Learned estimates of DFT results for materials that may not exist:

ML-r2SCAN+rVV10 with HSE06 band edges run on Mo(111)–1L-SnO interface (remark: this method failed a lab check) finished: electron barrier = 1.8 eV
ML-r2SCAN+rVV10 with HSE06 band edges run on MgO(100)/BaSiN2(010) finished: valence offset (film less substrate) = -3.3 eV
ML-r2SCAN run on Ba4PbO6 (R-3c) finished: formation energy = -2.4 eV per atom
ML-HSE06 run on Bi14Mo5S36 (C2), vacancy on the S sublattice (V_S) (remark: further charges may be stable) finished: transition level above valence band (+1/0) = 1.3 eV
ML-r2SCAN run on SrNi2B2 (Cmcm) finished: shear modulus = 50 GPa
ML-r2SCAN run on TaLaO4 (I-4) finished: electronic permittivity = 4.2
ML-r2SCANh run on BaSr3Zr4O12 (P4/mmm) finished: electronic permittivity = 4.1
ML-r2SCAN+rVV10 run on Ba3BiAs (Aem2) finished: mean electron effective mass = 0.3 electron masses
ML-HSE06 run on ZnGa2Se2S2 (C2) finished: electronic permittivity = 5.9
ML-HSE06+SOC run on Al0.6875Ga0.3125Sb/Zn0.375Cd0.0625Mg0.5625S0.4375Se0.5625 on GaSb(110) (remark: this method failed a lab check) finished: hole barrier from the first layer into the second = 1.8 eV
ML-r2SCAN run on Y2SnAs2 (P3m1) finished: bulk modulus = 66 GPa
ML-HSE06 run on Ba2LaErCr2Mo2O12 (C2/c) finished: electronic permittivity = 5.9
ML-r2SCAN run on Ba2B2Te5(011) surface (Pbca) finished: ionization potential = 4.9 eV
ML-HSE06 run on Ba6TeSe3S2 (C2/m) finished: electronic permittivity = 4.7
an ML model of a dielectric-dependent hybrid+SOC run on LaInO3/LaSc0.5Lu0.5O3 heterostructure (substrate: BiIn0.5Y0.5O3(001)) (remark: this method failed a lab check) finished: electron barrier from the first layer into the second = 1.6 eV
ML-r2SCAN, quasi-harmonic to first order run on Gd3ThO (Pm-3m) finished: mean linear thermal expansion at 300 K by r2SCAN = 11 10⁻⁶/K
ML-r2SCAN run on AgZn2Al3 (Cmc21) finished: shear modulus = 34 GPa
ML-r2SCAN+rVV10 with HSE06 band edges run on B4C(010)/CaH2(001) finished: valence offset (film less substrate) = 1.2 eV
ML-r2SCAN+rVV10 run on P63/mmc MnSb(10-10) on I-42d ZnCN2(110), fit 2 (remark: this method failed a lab check) finished: work of separation = 0.5 J/m²
ML-r2SCAN+rVV10 run on V5Si3(100) deposited on PbS(111) (remark: this method failed a lab check) finished: work of separation = 2.6 J/m²
ML-r2SCAN run on GeClSi(21-31) surface (P-62m) finished: surface energy = 0.3 J/m²
ML-r2SCAN run on Sc3Nb5Cu2Pt4O6 (R3m) finished: estimated band gap = 0.0 eV
ML-r2SCAN run on ScZrRuZn (P4mm) finished: estimated band gap = 0.0 eV
ML-r2SCAN+rVV10, averaged at 300 K run on MgV2O6 (P21) finished: mean hole mass = 4 mₑ
ML-r2SCAN run on Ga3AlP4 (I-42m) finished: shear modulus = 56 GPa
ML-r2SCAN+rVV10 run on Cu3Au(111) on V2C(111) (ζ-Fe2N structure) (remark: this method failed a lab check) finished: work of separation = 3.0 J/m²
ML-r2SCAN run on YbBe2Si2O8 (P-3c1) finished: plasma frequency = 0.6 eV
ML-r2SCAN run on Fe6SiP2 (P-6) finished: resistivity at 300 K = 84 μΩ cm
ML-r2SCAN run on CaAg2HfO4 (Pm) (remark: without LO-TO splitting) finished: highest zone-center phonon frequency = 669 cm⁻¹
ML-r2SCAN+rVV10 run on C12H11ClZn2O2S (P-1) finished: hole mass = 8 m_e
ML-r2SCAN run on CrSn7O16 (C2), Cr/Sn site exchange, charge: 0 finished: energy to exchange two nearby atoms = 0.4 eV
ML-r2SCAN run on MgCo2Si (P4/mmm) finished: formation energy = -0.2 eV per atom